Estimated by a model fitted to DFT

With ML-predicted DFT-HSE06, we obtain for a defect pair of an O self-interstitial and substitutional Y on the Si site in low quartz (silica) a binding energy (positive if they attract) (Fermi level at the valence band's top) of 1.85 eV.